## Ba8La4Ag12O27 (C2/m)
ML-DFT (r2SCAN) results
volume: 16 Å³ per atom

## Zn6Rb2O7 (#58)
ML-r2SCAN+rVV10 results
transverse sound speed: 2.7 km/s

## CdScF4I (#12)
ML-hybrid DFT (HSE06) results
predicted least direct gap with spin-orbit coupling: 3.6 eV

## TaFe6Ge4 (P-6m2)
ML-DFT (r2SCAN) results
resistivity times mean free path along worst axis: 39 ×10⁻¹⁶ Ω m²

## Na4CaH6 (Cmcm)
ML-DFT (r2SCAN) results
transverse sound speed: 3.4 km/s

## YScRhAu (P4mm)
ML-DFT (r2SCAN) results
predicted band gap with spin-orbit coupling: 0.0 eV

## PbRb4Se3 (#130)
ML-r2SCAN+rVV10 shifted to the HSE06 gap results
birefringence at long wavelengths: 0.03

## ZrFeRe2Mo2W6 (R-3m)
ML-DFT (r2SCAN) results
reflectance (450 nm): 56 %

## BiZnSb2 (#122)
ML-r2SCAN+rVV10 results
permittivity at 633 nm (ε1): 5

## InIr2Zn2 (#127)
ML-DFT (r2SCAN) results
cohesive energy: 4.0 eV/atom

## C10H14NO5P (#4)
ML-DFT (r2SCAN) results
electron Frohlich coupling: 5

## Sr3IrPtO8 (P-4m2)
ML-r2SCAN+U and HSE06 results
largest longitudinal e: 0.2 C/m²